Estimates for ideal, clean interfaces

When Pm-3m SrTl(110) on Fm-3m Co2MnSn(100) is calculated with surrogate r²SCAN+rVV10, the interface separation energy is 2.56 J/m². We ran surrogate r²SCAN+rVV10 on the rhombohedral Pt3Te4(0001)/D019 Ti3Al(10-10) interface and found that its interface separation energy is 2.19 J/m². We ran surrogate r²SCAN+rVV10 on the tetragonal Mo5Ge3(101)/cubic LuMg(110) interface and found that its interface separation energy is 3.13 J/m². When the tetragonal Mn2Au(001)/B2 HoHg(100) interface is calculated with surrogate r²SCAN+rVV10, the interface separation energy is 2.75 J/m². We ran surrogate r²SCAN+rVV10 on the body-centered cubic Mo(110)/cubic ScAuSn(110) interface (remark: this method failed a lab check: work of separation) and found that its interface separation energy is 3.76 J/m². When P-3m1 SiTe2(0001) on I4/mmm Sr3Ti2O7(001) is calculated with surrogate r²SCAN+rVV10 (remark: this method failed a lab check: work of separation), the interface separation energy is 0.4 J/m². When the rhombohedral InBO3(10-14)/HfO2(001) (Pbca) interface is calculated with surrogate r²SCAN+rVV10, the interface separation energy is 1.33 J/m². We ran surrogate r²SCAN+rVV10 on the cubic SrMg(110)/antifluorite K2S(110) interface (remark: this method failed a lab check: work of separation) and found that its interface separation energy is 0.53 J/m². We ran surrogate r²SCAN+rVV10 on the cubic LaCd(100)/L12 TmIn3(100) interface and found that its interface separation energy is 2.06 J/m². When the orthorhombic MoGe2(101)/tetragonal Nb5Ge3(211) interface is calculated with surrogate r²SCAN+rVV10, the interface separation energy is 3.31 J/m². We ran surrogate r²SCAN+rVV10 on the tetragonal WSi2(110)/rhombohedral RbLuO2(0001) interface (remark: this method failed a lab check: work of separation) and found that its interface separation energy is 0.57 J/m². When the FeSi-type PdGa(111)/antifluorite K2Te(111) interface is calculated with surrogate r²SCAN+rVV10 (remark: this method failed a lab check: work of separation), the interface separation energy is 0.57 J/m². When Pm-3m HoHg(111) on Pm-3m YbIn(111) is calculated with surrogate r²SCAN+rVV10, the interface separation energy is 2.64 J/m². When the hexagonal Ho(0001)/cubic Rb2TeCl6(111) interface is calculated with surrogate r²SCAN+rVV10 (remark: this method failed a lab check: work of separation), the interface separation energy is 1.9 J/m². When the cubic Rb2PtCl6(111)/InSe(0001) (P6_3/mmc) interface is calculated with surrogate r²SCAN+rVV10, the interface separation energy is 0.23 J/m². When P63/mmc WB2(0001) on P4/mmm K2PdCl4(100) is calculated with surrogate r²SCAN+rVV10 (remark: this method failed a lab check: work of separation), the interface separation energy is 0.26 J/m². When Fd-3m LaRh2(100) on P6/mmm ScB2(11-20) is calculated with surrogate r²SCAN+rVV10, the interface separation energy is 3.94 J/m². We ran surrogate r²SCAN+rVV10 on the orthorhombic Ag2BaSnSe4(001)/M-GdNbO4(010) interface and found that its interface separation energy is 0.51 J/m². When Fm-3m Ag(100) on Pa-3 PtP2(100) is calculated with surrogate r²SCAN+rVV10 (remark: this method failed a lab check: work of separation), the interface separation energy is 2.05 J/m². When the anti-K2NiF4-type Ca4Bi2O(001)/cubic BaSe(100) interface is calculated with surrogate r²SCAN+rVV10, the interface separation energy is 0.96 J/m². When C2/m CuAl(11-2) on P42/mnm CrO2(110) is calculated with surrogate r²SCAN+rVV10, the interface separation energy is 2.5 J/m². When Fd-3m LuRh2(111) on Fm-3m Rh(100) is calculated with surrogate r²SCAN+rVV10, the interface separation energy is 4.7 J/m². We ran surrogate r²SCAN+rVV10 on the face-centered cubic Al(111)/hexagonal MoN(11-20) interface and found that its interface separation energy is 3.2 J/m². We ran surrogate r²SCAN+rVV10 on the tetragonal Co2B(211)/hexagonal MnTe(10-12) interface (remark: this method failed a lab check: work of separation) and found that its interface separation energy is 1.72 J/m². When P4/nmm ZrSiS(001) on P4/mmm TiAl(001) is calculated with surrogate r²SCAN+rVV10, the interface separation energy is 2.88 J/m². We ran surrogate r²SCAN+rVV10 on P6/mmm LaGa2(10-12) on Pm-3m YPd3(100) and found that its interface separation energy is 2.99 J/m². We ran surrogate r²SCAN+rVV10 on Na(110) on PtCoO2(01−12) (delafossite structure) (remark: this method has passed no lab check, and failed one on pairs that react) and found that its work of interfacial separation per unit area is 1.54 J/m². When Pm-3m FeNi3(111) on P42/mnm V8N(100) is calculated with surrogate r²SCAN+rVV10, the interface separation energy is 5.6 J/m². We ran surrogate r²SCAN+rVV10 on the orthorhombic Ir2Si(010)/body-centered cubic Mo(110) interface and found that its interface separation energy is 5.85 J/m². When P63/mmc Zr2InN(0001) on Pm-3m MgAg(100) is calculated with surrogate r²SCAN+rVV10, the interface separation energy is 2.66 J/m². When the cubic Nb3Pt(111)/Mn5Si3-type Ti5Si3(0001) interface is calculated with surrogate r²SCAN+rVV10, the interface separation energy is 4.7 J/m². When the monoclinic AlNbO4(001)/tetragonal CuInS2(101) interface is calculated with surrogate r²SCAN+rVV10, the interface separation energy is 0.48 J/m².